# Neural-network predictions (not calculations)

When monoclinic niobium(V) oxide (C2/c) is calculated with ML-r²SCAN, the lattice contribution to the permittivity ε_latt is 32.4.